Machine-learning estimates, not calculations

Calculations on the nearest-neighbour pair of P at a site normally held by Hf and I on the O sublattice in polar orthorhombic HfO2 with ML-HSE06 yield a binding energy of the -2 complex of 2.15 eV. Calculations on interstitially diffusing As in the -1 charge state in YOF (rhombohedral) with ML-predicted r2SCAN yield a migration barrier of 1.23 eV. With ML-predicted HSE06, we obtain for the H_i defect directly beside the Ti_La substitutional defect in hexagonal La2O3 a binding energy associated with Ti_La(-1) + H_i(-1) → Ti_La–H_i(-2) of 0.1 eV. Calculations on the 1NN complex of Cl substituting for As with a single Fe atom replacing B in c-BAs with surrogate HSE06 (remark: shallow levels aren't counted) yield a CBM-referenced depth of ε(0/-1) of 0.21 eV. With ML-HSE06, we obtain for a complex of interstitial Mn and interstitial Mn in beta-Si3N4 an energy lowering upon pairing, Mn_i(+2) + Mn_i(+2) → Mn_i–Mn_i(+4) of -1.46 eV. With estimated HSE06, we obtain for mobile interstitial Ru in the +3 charge state in zinc-blende ZnTe a migration barrier of 1.15 eV. Calculations on Cr atom at an interstitial site in charge state +1 in garnet Y3Al5O12 with ML-estimated r2SCAN yield a migration barrier of 0.63 eV. Calculations on an interstitial Fe atom next to Al substituting for Ti in rutile TiO2 (space group P42/mnm) with ML-HSE06 (remark: shallow levels aren't counted) yield a 0/-1 level, VBM-referenced of 3.24 eV.